formula	symmetry	theory	c-axis refractive index at 589 nm
CsCrV2O7	No. 13	ML-r2SCAN+U shifted to the HSE06 gap	2.32
Ce4Si3Se12	No. 161	ML-r2SCAN shifted to the HSE06 gap	2.61
Sr(SH)2·2H2O	C2/m	ML-r2SCAN shifted to the HSE06 gap	1.71
Cs2K3Rb5B10Br40	No. 5	ML-r2SCAN+rVV10 shifted to the HSE06 gap	1.78
CoFe2F6	No. 58	ML-r2SCAN+U shifted to the HSE06 gap	1.53
FeAl2O4 (iron(II) aluminate)	No. 6	ML-r2SCAN+U shifted to the HSE06 gap	1.85
Li2SiSeS2	No. 36	ML-r2SCAN shifted to the HSE06 gap	2.21
Hf2GeN4	P21/m	ML-r2SCAN shifted to the HSE06 gap	2.75
Os2GaAl3	No. 38	ML-r2SCAN shifted to the HSE06 gap	4.59
BaP	No. 61	ML-r2SCAN+rVV10 shifted to the HSE06 gap	3.39
Ti3O3N2	Cmcm	ML-r2SCAN shifted to the HSE06 gap	2.78
LiRbB2Cl8	No. 148	ML-r2SCAN+rVV10 shifted to the HSE06 gap	1.69
CaRu2Xe5F22	Fmmm	ML-r2SCAN shifted to the HSE06 gap	1.74
LiAgCaBr4	No. 74	ML-r2SCAN+rVV10 shifted to the HSE06 gap	1.87
AgFeO2	P63/mmc	ML-r2SCAN shifted to the HSE06 gap	2.64
Ba2AlFeAg2F12	P-1	ML-r2SCAN+U shifted to the HSE06 gap	1.59
Sr2Zn2O2TeS	No. 156	ML-r2SCAN shifted to the HSE06 gap	2.17
KMgRhF6	C2	ML-r2SCAN shifted to the HSE06 gap	1.47
BaYInCl6	No. 163	ML-r2SCAN+rVV10 shifted to the HSE06 gap	1.80
K2ThBi2Se3S3	No. 38	ML-r2SCAN shifted to the HSE06 gap with spin–orbit coupling	3.27
Cs2SrMn3Re2O11	Cm	ML-r2SCAN+U shifted to the HSE06 gap	2.28
Sr2BeHfS5	Pnn2	ML-r2SCAN+rVV10 shifted to the HSE06 gap	2.52
Tl2Hf(BO3)2	No. 166	ML-r2SCAN+rVV10 shifted to the HSE06 gap	2.02
CsTlBr2	No. 166	ML-r2SCAN+rVV10 shifted to the HSE06 gap	1.90